A fitted model's guesses for real and hypothetical materials.

CaZrSc₃F₁₅ (space group Cc, #9); ML-r2SCAN meta-GGA (remark: without LO-TO splitting); highest Γ-point phonon frequency: 635 cm^-1